amorphous yttrium-antimony-sulfur (8 at.% Y, 9 at.% Sb and 83 at.% S); an ML model of a learned potential; density: 2.8 g/cm^3
a-Si-Ta-Y-O (cation ratio Si:Ta:Y = 59:30:11); an ML model of a learned potential; density: 4.0 g/cm^3
a-Al-Y-Ta-O (cation ratio Al:Y:Ta = 51:25:24); an ML model of a learned potential; density: 5.1 g/cm^3
amorphous gallium-germanium-sulfur (7 at.% Ga, 22 at.% Ge and 71 at.% S); an ML model of a learned potential; density: 2.5 g/cm^3